formula  symmetry  case  theory  remark  result
1L arsenene in contact with Mo (111)  -  -  ML-r2SCAN+rVV10 with HSE06 band edges  this method failed a lab check  ΦBn 1.10 eV
Tl₂MnO₃  Pnma, No. 62  N_O defect  an ML model of the study of a defect (r2SCAN, against HSE06's band edges, with one trapped carrier's self-interaction removed)  further charges may be stable  formation energy of the defect with the Fermi level at mid-gap, under growth conditions that favour it 3.04 eV